Task: estimate the ML-r2SCAN with HSE06's shift result for non-crystalline Si–Al–O–N (20 at.% Si, 17.1 at.% Al, 57.2 at.% O and 5.7 at.% N) (remark: a learned potential made the glass; this method failed a lab check).
Answer: estimated Tauc gap 6.0 eV

Q: What does ML-r2SCAN+rVV10 give for CdH19C5Se17N3O8 (P21)?
A: The mean electron effective mass is 2.8 m_e.

Task: estimate the ML-r²SCAN result for monoclinic Zn3Sr6B2O20 (P21/c, monoclinic) (remark: without LO-TO splitting).
Answer: highest zone-center phonon frequency 1220 cm-1

Q: What does ML-HSE give for triclinic Y8Rb16O21 (P1, triclinic)?
A: The formation energy is -2.2 eV/atom.